Within ML-r²SCAN, Pd2Sr3As3 (#63) is found to have an estimated bandgap energy of 0.00 eV.
the CaZn2P2(0001) (P-3m1)/HfO2(111) (Fm-3m) heterointerface was studied in ML-r²SCAN+rVV10 with HSE06 band edges, where its valence band offset (film relative to the substrate) equals 3.79 eV.
Tl2HgS2 (P-1) was studied in ML-HSE, where its estimated bandgap energy equals 1.54 eV.
K3Tl2ScO6 (C2/m) was studied in ML-r²SCAN, where its valence-band hole effective mass equals 3.00 m0.
Within ML-HSE, BaMn3RuF11 (P63) is found to have an estimated bandgap energy of 2.44 eV.
Within ML-r²SCAN+U, V4MgO10 (#2) is found to have a bulk modulus B of 85 GPa.
Within ML-r²SCAN+U, CrAl18Y9Ca3GeO48 (#1) is found to have a valence-band hole effective mass of 13.8 m0.
BaRh(SO4)2 (P-1) was studied in ML-r²SCAN, where its direction-averaged phonon thermal conductivity of the isotopically pure crystal at room temperature from the Boltzmann transport equation with r2SCAN equals 1.53 W/(m K).
Imma SiB3(100) on Ia-3 Sc2O3(100) was studied in ML-r²SCAN+rVV10 with HSE06 band edges, where its valence band offset (film relative to the substrate) equals 2.90 eV.
Within ML-r²SCAN with HSE06's shift, a-Si16.5Al11.7B8.4O63.3 (remark: a learned potential made the glass; this method failed a lab check) is found to have an estimated Tauc-plot optical bandgap of 6.87 eV.
Co3Fe8O16H2 (#8) was studied in ML-HSE, where its estimated bandgap energy equals 2.18 eV.
Ca7PdLa2 (#189) was studied in ML-r²SCAN, where its estimated bandgap energy equals 0.00 eV.
the Sr0.5Pb0.5Sn0.75Ti0.25O3–KNbO3 heterointerface grown on PbSnO3(001) was studied in an ML model of a dielectric-dependent hybrid with spin–orbit coupling (remark: this method failed a lab check), where its conduction band offset (second layer relative to the first layer) equals -1.60 eV.
Within ML-r²SCAN+rVV10, a Sn7Cd2(221) slab (#215) is found to have a work function Φ of 4.29 eV.
ZnPt3B (#12) was studied in ML-r²SCAN, where its Drude plasma frequency equals 4.82 eV.
Within ML-r²SCAN+U, UH2SeV2O6 (#12) (remark: without LO-TO splitting) is found to have a maximum zone-center phonon frequency (no LO-TO splitting) of 2902 cm⁻¹.
CsMgP (P4/nmm) was studied in ML-r²SCAN, where its direction-averaged phonon thermal conductivity of the isotopically pure crystal at room temperature from the Boltzmann transport equation with r2SCAN equals 3.20 W/(m K).
Within ML-r²SCAN, Ni2Au2ZrBa (#187) is found to have an estimated bandgap energy of 0.00 eV.
an In3Be4Si2As3Se4(131) slab (#17) was studied in ML-r²SCAN+rVV10, where its IP equals 5.03 eV.
a TaMgSrN3(111) slab (#63) was studied in ML-r²SCAN, where its IP equals 3.62 eV.
WYSr2O6 (#1) was studied in ML-r²SCAN+U, where its valence-band hole effective mass equals 6.8 m0.
the Sr2ZnN2(001) (I4/mmm)/GaAsO4(0001) (P3121) heterointerface was studied in ML-r²SCAN+rVV10 with HSE06 band edges, where its valence band offset (film relative to the substrate) equals 4.00 eV.
a CuLaBN(001) slab (#129) was studied in ML-GGA-PBEsol, where its work function Φ equals 2.13 eV.
ZrCuAuZn (F-43m) was studied in ML-r²SCAN, where its modulus of rigidity (G) equals 26.5 GPa.